Estimates from a network trained on simulations for real and hypothetical materials (not first-principles results).

Within ML-r2SCAN+rVV10, P12F8BrCuN2 (space group P-1) is found to have a conduction-band effective mass of 3.0 m_e. Within ML-DFT (r2SCAN), LiCe5Sb4Te2S12 (space group P-1) is found to have a conduction-band effective mass of 1.91 m_e. monoclinic Rb2NaBiF6 (space group C2/m) was studied in ML-DFT (r2SCAN), where its conduction-band effective mass equals 1.62 m_e. Sr2KAuO2 (space group Pnnm) was studied in ML-r2SCAN+rVV10, where its conduction-band effective mass equals 0.54 m_e. CrSn2Bi2TeSe7 (space group P212121) was studied in ML-r2SCAN+rVV10, where its conduction-band effective mass equals 0.97 m_e. Cd$_{10}$Cr$_3$O$_{14}$(OH)$_4$ (space group Pnnm) was studied in ML-DFT (r2SCAN), where its conduction-band effective mass equals 1.97 m_e. Within ML-r2SCAN+rVV10, La$_4$Te$_3$H$_4$O (space group R3) is found to have a conduction-band effective mass of 0.95 m_e. KNa2ZnH5 (space group Immm) was studied in ML-DFT (r2SCAN), where its conduction-band effective mass equals 0.57 m_e.